Estimated by a model fitted to DFT

| compound | space group | system | theory | remark | result |
|---|---|---|---|---|---|
| 4H-silicon carbide | - | Ag$_{\mathrm{Si}}$–Sb$_{\mathrm{C}}$ center | ML-HSE06 hybrid DFT | - | binding energy ((Ag$_{\mathrm{Si}}$-Sb$_{\mathrm{C}}$)$^{2+}$ formed from Ag$_{\mathrm{Si}}^{+}$ + Sb$_{\mathrm{C}}^{+}$, positive if bound) 1.11 eV |
| hafnium oxide (HfO$_2$) | Pca2$_1$ | Br$_{\mathrm{O}}$–Lu$_{\mathrm{Hf}}$ center | estimated HSE06 hybrid DFT | shallow levels aren't counted | (2+/3+) thermodynamic transition level above the valence band edge 0.36 eV |